{"compound": "titanium aluminide (101)/rutile-structured tin dioxide (100) interface", "method": "ML-r2SCAN+rVV10 with HSE06 band edges", "electron barrier [eV]": -0.57}
{"compound": "palladium(111)/rutile-structured tin dioxide (110) interface", "method": "ML-r2SCAN+rVV10 with HSE06 band edges", "electron barrier [eV]": 0.22}